Machine-learning estimates, not calculations

ML-estimated r²SCAN predicts that Hf hopping between interstitial positions in zinc-blende BAs (1+ charge state) has a migration barrier of 2.15 eV.
estimated r²SCAN predicts that vanadium migration by the interstitial mechanism in LaAlO3 [R-3c] (rhombohedral, charge +2) has a migration barrier of 2.02 eV.
ML-r²SCAN gives Ar hopping between interstitial positions in orthorhombic Si2N2O (2- charge state) a migration barrier of 1.16 eV.
surrogate r²SCAN predicts that Br migration by the vacancy mechanism in GaP [F-43m] (zinc-blende, on P's site, paired with a vacancy of P, charge -1) has a migration barrier of 2.9 eV.
ML-predicted HSE gives the S–vacancy pair moving on the O sublattice in bixbyite Y2O3 (2+ charge state) a migration barrier of 1.9 eV.
ML-predicted r²SCAN gives Nb hopping between interstitial positions in rhombohedral YOF (5+ charge state) a migration barrier of 2.31 eV.
ML-predicted r²SCAN gives He hopping between interstitial positions in zinc-blende ZnTe (2+ charge state) a migration barrier of 0.73 eV.
ML-r²SCAN predicts that Sb migration by the interstitial mechanism in Ge [Fd-3m] (diamond-cubic, charge +3) has a migration barrier of 1.4 eV.
surrogate r²SCAN gives Nb hopping between interstitial positions in bulk 2H-WS2 (2+ charge state) a migration barrier of 1.61 eV.
surrogate r²SCAN gives Sb hopping between interstitial positions in orthorhombic YF3 (5+ charge state) a migration barrier of 2.29 eV.
estimated HSE gives Mo hopping between interstitial positions in zircon-type HfSiO4 (1+ charge state) a migration barrier of 1.06 eV.
ML-HSE predicts that vanadium hopping between interstitial positions in bulk 2H-WSe2 (neutral charge state) has a migration barrier of 1.37 eV.
ML-r²SCAN gives Mn hopping between interstitial positions in β-Si3N4 (1+ charge state) a migration barrier of 0.17 eV.
estimated HSE predicts that Bi hopping between interstitial positions in ordered ferroelectric Hf0.5Zr0.5O2 (1+ charge state) has a migration barrier of 1.33 eV.
estimated HSE gives Fe migration by the interstitial mechanism in SiGe [F-43m] (ordered zinc-blende, charge +3) a migration barrier of 0.95 eV.
ML-predicted r²SCAN gives the C–vacancy pair moving on the Al sublattice in θ-Al2O3 (2- charge state) a migration barrier of 3.32 eV.
ML-estimated r²SCAN gives the Sb–vacancy pair moving on the Si sublattice in C54 TiSi2 a migration barrier of 1 eV.
estimated r²SCAN predicts that I migration by the vacancy mechanism in NiSi [Pnma] (orthorhombic, on Si's site, paired with a vacancy of Si) has a migration barrier of 1.9 eV.
ML-estimated r²SCAN gives Zn migration by the interstitial mechanism in AlAs [F-43m] (zinc-blende, charge 0) a migration barrier of 0.85 eV.
estimated r²SCAN predicts that H hopping between interstitial positions in α-quartz SiO2 (1+ charge state) has a migration barrier of 0.48 eV.
ML-predicted HSE predicts that the Zr–vacancy pair moving on the Ga sublattice in zinc-blende GaSb (4- charge state) has a migration barrier of 2.14 eV.
surrogate HSE gives Mn hopping between interstitial positions in zinc-blende InP (3+ charge state) a migration barrier of 1.2 eV.
surrogate r²SCAN predicts that Ta hopping between interstitial positions in cuprite Cu2O (2+ charge state) has a migration barrier of 0.83 eV.
ML-estimated HSE predicts that Co hopping between interstitial positions in hexagonal La2O3 (1- charge state) has a migration barrier of 0.87 eV.
ML-predicted r²SCAN gives the Fe–vacancy pair moving on the Ga sublattice in wurtzite GaN (2- charge state) a migration barrier of 2.21 eV.
surrogate HSE gives H hopping between interstitial positions in bixbyite In2O3 (1+ charge state) a migration barrier of 0.86 eV.
surrogate r²SCAN predicts that Ni hopping between interstitial positions in anatase TiO2 (3+ charge state) has a migration barrier of 0.86 eV.
estimated r²SCAN predicts that Ba migration by the vacancy mechanism in SiC [P63mc] (4H, on Si's site, paired with a vacancy of Si, charge -2) has a migration barrier of 3.71 eV.
ML-estimated r²SCAN gives C migration by the interstitial mechanism in MgO [Fm-3m] (rock-salt, charge +2) a migration barrier of 2.23 eV.
estimated r²SCAN gives N hopping between interstitial positions in rutile SnO2 (1- charge state) a migration barrier of 1.43 eV.
ML-predicted HSE predicts that Ni hopping between interstitial positions in tetragonal ZrO2 (2+ charge state) has a migration barrier of 2.27 eV.
ML-HSE gives N hopping between interstitial positions in tetragonal SnO (3- charge state) a migration barrier of 1.28 eV.